{"compound": "V2WS8", "space_group": "P21", "method": "ML-r²SCAN", "ε∞ (r2SCAN)": 8.9}
{"compound": "LaAc3Al4O12", "space_group": "R-3m", "method": "ML-r²SCAN", "static dielectric constant κ": 28.5}
{"compound": "Ac2KLiO2Te2", "space_group": "Pccm", "method": "ML-r2SCAN+rVV10", "K0 [GPa]": 42.7}
{"compound": "LaSc0.25Al0.75O3/KTaO3 (substrate: SrTiO3(001))", "method": "an ML model of a dielectric-dependent hybrid + SOC", "remark": "this method failed a lab check", "conduction-band offset (KTaO3 minus LaAl0.75Sc0.25O3) [eV]": -2.45}
{"compound": "H2O4RhTl(0 0 1)", "space_group": "C2/c", "system": "from the bulk band edges", "method": "ML-HSE06", "ionization potential (IP) [eV]": 6.05}
{"compound": "P-4m2 AlGaAs2(100) [zincblende (110)] on P-4m2 InGaP2(001) [zincblende (100)]", "method": "ML-r2SCAN+rVV10", "remark": "this method failed a lab check", "W_sep [J m-2]": 1.27}
{"compound": "amorphous B71Ge16Si13 oxide", "method": "ML-r2SCAN+rVV10", "remark": "a learned potential made the glass", "density ρ [g/cm^3]": 2.26}
{"compound": "Co2Li5MnO8", "space_group": "P1", "method": "ML-r2SCAN+U", "remark": "without LO-TO splitting", "highest Γ-point phonon frequency [cm⁻¹]": 651}